ML-DFT-HSE06 gives Rb₃LiO₂F₂ (Immm) an estimated band-gap energy of 4.10 eV.
ML-r2SCAN and HSE06 predicts that high-pressure cubic PdF₂ has a high-frequency dielectric constant of 3.67.
ML-r2SCAN+rVV10 predicts that the thallium lanthanum yttrium sulfide Tl₂LaYS₄ (P2/m) has an electron band mass of 1.05 m0.
ML-DFT-r2SCAN gives amorphous YSiAlOx (Y:Si:Al = 44:32:24) (remark: a learned potential made the glass) a ΔE_form of -3.38 eV per atom.
ML-DFT-r2SCAN gives the rhodium germanide Rh₉Ge₅ (P3̄m1) a ρ(300 K) of 28.8 micro-ohm cm.
ML-r2SCAN+D4 gives Mg₄Sn₅Te₁₈As₁₃ (C2/c) an E_f of -0.23 eV per atom.
ML-r2SCAN+rVV10 gives a film of tetragonal Ta₂Se (001) on hexagonal ruthenium (101̄0) (remark: this method failed a lab check) a work of separation of 1.85 J/m².
ML-r2SCAN+rVV10 with HSE06 band edges predicts that a Se substitutional on Cl in AlICl₆ (P2₁) (remark: further charges may be stable) has a trap level Et − Ev (0/−) of 1.90 eV.
ML-r2SCAN+rVV10 gives P₈H₂O₃Br₂ (P1̄) an electron band mass of 2.44 m0.
ML-DFT-r2SCAN gives intermetallic CaMgAu₅ (I4̄m2) an estimated band-gap energy of 0.00 eV.
ML-DFT-r2SCAN gives a (101̄1)-oriented surface of sodium rhodium oxide NaRhO₂ (R3̄m) a surface energy of 1.54 J/m².
ML-DFT-r2SCAN predicts that a neutral Cu vacancy in YCuSb2 (P4/nmm) (Cu-rich) has an E_f of 0.12 eV.
an ML model of a dielectric-dependent hybrid + spin-orbit coupling gives the β-Al₀.₇₅In₀.₅Ga₀.₇₅O₃/β-Al₀.₇₅In₀.₂₅GaO₃ heterojunction grown on β-Ga₂O₃(2̄01) (remark: this method failed a lab check) a valence band step from β-Al₀.₇₅In₀.₂₅GaO₃ to β-Al₀.₇₅In₀.₅Ga₀.₇₅O₃ of 0.25 eV.
ML-r2SCAN+rVV10 with HSE06 band edges gives aluminum (111) on zinc oxide (112̄0) a ΦBn of -0.31 eV.
ML-DFT-r2SCAN predicts that a neutral N vacancy in AlTiN (P-3m1) (N-rich) has an E_f of 3.30 eV.
ML-DFT-r2SCAN gives the cobalt palladium arsenide CoPdAs₄ (P2/m) a plasma frequency of 3.52 eV.
ML-r2SCAN+D3 predicts that amorphous Si–Sb–Te–S (32 at.% Si, 14 at.% Sb, 8 at.% Te and 46 at.% S) (remark: a learned potential made the glass) has a ΔE_form of -0.38 eV per atom.
ML-r2SCAN+rVV10 gives BiBrF₈ (F4̄3m) a mh of 6.1 m0.
ML-DFT-r2SCAN predicts that a (010)-oriented surface of zinc beryllium oxide ZnBeO₂ (Pna2₁) has a surface energy of 1.30 J/m².
ML-r2SCAN+U gives the cobalt palladium zirconium oxide CoPd₂ZrO₆ (C2/c) an electron band mass of 1.83 m0.
ML-DFT-r2SCAN gives SrMgSi2P4 (I-4) a high-frequency dielectric constant of 8.5.
ML-HSE06 + spin-orbit coupling gives the Mg₀.₁₂₅Zn₀.₈₇₅O/In₀.₁₂₅Ga₀.₈₇₅N heterojunction grown on ZnO(0001) (remark: this method failed a lab check) a valence band step from In₀.₁₂₅Ga₀.₈₇₅N to Mg₀.₁₂₅Zn₀.₈₇₅O of -0.16 eV.
ML-DFT-PBEsol predicts that TaB₉Sb₂ (P4/mmm) has a bulk elastic modulus of 111 GPa.
an ML model of a dielectric-dependent hybrid + spin-orbit coupling predicts that the Ba₀.₅Pb₀.₅HfO₃/Sr₀.₅Pb₀.₅HfO₃ heterojunction grown on BaZrO₃(001) (remark: this method failed a lab check) has a conduction band step from Ba₀.₅Pb₀.₅HfO₃ to Sr₀.₅Pb₀.₅HfO₃ of 0.21 eV.